Machine-learning estimates, not calculations

Compound  Space group  Case  Method  Result
bixbyite Sc2O3  -  interstitial W atom carrying total charge +2  ML-r2SCAN  migration barrier 2.31 eV
Al2O3  R-3c  interstitially diffusing Si in charge state +2, corundum  surrogate HSE06  migration enthalpy 2.62 eV
SiC  P63mc  diffusing La interstitials in charge state +1, 4H  ML-r2SCAN  long-range migration barrier 2.3 eV
ZnS  F-43m  interstitial Pt, q = +1, zinc-blende  estimated r2SCAN  migration energy 0.54 eV
AlAs  F-43m  Ta hopping via vacancies, zinc-blende, on Al's site, paired with a vacancy of Al, charge -2  surrogate r2SCAN  migration barrier 2.06 eV
In2O3  Ia-3  interstitial Ta diffusion, bixbyite, charge +3  estimated HSE06  migration energy 1.78 eV